| Compound | Space group | System | Theory | Remark | Ionization energy [eV] |
|---|---|---|---|---|---|
| Ta12Cu6Ni2Se2O41 | P-4m2 | (211) surface, from the bulk band edges | ML-r2SCAN+U | - | 6.5 |
| Al₃Ca₂F₁₅Rb₂(101) | Immm | from the bulk band edges | ML-DFT-HSE06 | - | 9.7 |
| ordered Ba₀.₇₅Ca₀.₂₅O(101̄1) | R3̄c | from the bulk band edges | ML-DFT-HSE06 | - | 3.7 |
| GeKNa₃O₄(001) | P1̄ | from the bulk band edges | ML-DFT-r2SCAN | - | 4.2 |
| O₉P₂SrV₂(001) | Pnma | from the bulk band edges | ML-DFT-HSE06 | - | 6.8 |
| inverse spinel Al₂NiO₄(101) | Imma | from the bulk band edges | ML-r2SCAN+U | - | 4.7 |
| Cs₃KO₆Po₂(101̄0) | P3̄m1 | from the bulk band edges | ML-DFT-HSE06 | - | 4.8 |
| GeTe₂Zn(100) | Pna2₁ | from the bulk band edges | ML-DFT-r2SCAN | - | 4.8 |
| C₂FHfO₄Tl(111) | P2₁/c | from the bulk band edges | ML-r2SCAN+rVV10 | - | 6.9 |
| HgIn4P4S | R3m | (11-20) surface, from the bulk band edges | ML-r2SCAN+rVV10 | - | 5.4 |
| ordered TcSe₁.₅S₀.₅(110) | P1̄ | from the bulk band edges | ML-DFT-HSE06 | - | 5.6 |
| Ga4Sn3O12 | P-1 | (011) surface, from the bulk band edges | ML-DFT-HSE06 | - | 9.1 |
| AgO₂Sc(101̄4) | R3̄m | from the bulk band edges | ML-DFT-HSE06 | - | 5.7 |
| Ba₂La₂O₅(001) | C2/m | from the bulk band edges | ML-DFT-HSE06 | - | 3.8 |
| H₃NO₃PRb(011) | P2₁/c | from the bulk band edges | ML-DFT-r2SCAN | - | 5.8 |
| B₃NdO₆(012) | P2/m | from the bulk band edges | ML-DFT-HSE06 | 4f levels left out | 7.9 |